We used a machine-learned model to estimate what the named method would give for every value below; these are not calculations or measurements. Some random noise has been added.

Checked the ML-estimated r2SCAN solute segregation energy (energy with the dopant at its preferred interface site less that with it in the semiconductor) for an interface between ZrMo2 and Si(110) containing interstitial Cr (remark: an idealized interface) and got about -3.5 eV.
We report the ML-estimated r2SCAN interface segregation energy (referenced to the dopant inside the semiconductor, negative if the best interface site attracts it) for an extra Ag atom between lattice sites at the buried interface of amorphous Ho2Si2O7-covered Si(001) (remark: an idealized interface; a learned potential made the glass) as -2.5 eV.
Entry for the Ga-on-Ge substitution placed at the Ir2Si-on-Ge(001) interface (remark: an idealized interface): ML-estimated r2SCAN interfacial segregation energy = about -0.4 eV.
Using ML-estimated r2SCAN, we find that the segregation energy per dopant atom for interstitial Na at the plane of contact between Nb3Rh and Si(110) (remark: an idealized interface) is -0.7 eV.
Question: For a single Ga atom replacing Si placed at the amorphous Dy0.6Hf0.4O1.7-on-SiGe3(001) interface (remark: an idealized interface; a learned potential made the glass), what is the bulk-to-interface segregation energy in ML-estimated r2SCAN? Answer: about -0.1 eV.
Entry for substitutional Bi at the interface of SiGe(110) with an overlayer of W (bcc) (remark: an idealized interface): ML-estimated r2SCAN segregation energy per dopant atom = about -0.3 eV.
The ML-estimated r2SCAN number for the best-site segregation energy of an extra Mo atom between lattice sites at the buried interface of ZrNi3-covered Ge(001) (remark: an idealized interface) is -2.6 eV.
